# Output of a DFT surrogate for real and hypothetical materials

| compound | symmetry | case | functional | remark | result |
|---|---|---|---|---|---|
| La₂VCrCo₄Ge₂B₅ | Pm | - | ML-r2SCAN | - | free-carrier plasma frequency 1.9 eV |
| MgO | Cmce | Mg vacancy | ML-HSE06 | further charges may be stable | acceptor level (-1/0) above Ev 0.8 eV |